Surrogate-model predictions

When cubic La(111) grown on cubic ErMg(100) is calculated with ML-estimated r²SCAN+rVV10, the W_sep is 1.88 J/m^2. When F-43m AlAs(110) on I-42d CdSnP2(110) is calculated with ML-estimated r²SCAN+rVV10, the W_sep is 1.79 J/m^2. When cubic YIr2(110) grown on cubic InP(110) is calculated with ML-estimated r²SCAN+rVV10 (remark: this method failed a lab check: work of separation), the W_sep is 2.61 J/m^2. When hexagonal Tm(10-10) grown on cubic AlAs(110) is calculated with ML-estimated r²SCAN+rVV10 (remark: this method failed a lab check: work of separation), the W_sep is 2.23 J/m^2. We ran ML-estimated r²SCAN+rVV10 on P212121 Ag2SiO3(001) on Pbcn AlTaO4(010) and found that its W_sep is 1.28 J/m^2. We ran ML-estimated r²SCAN+rVV10 on cubic NdHg(100) grown on orthorhombic CoGe2(201) and found that its W_sep is 2.77 J/m^2. When Pm-3m SrMg(100) on Pm-3m ErMg(110) is calculated with ML-estimated r²SCAN+rVV10, the W_sep is 1.54 J/m^2. We ran ML-estimated r²SCAN+rVV10 on orthorhombic TiB(210) grown on cubic YZn(110) and found that its W_sep is 2.74 J/m^2.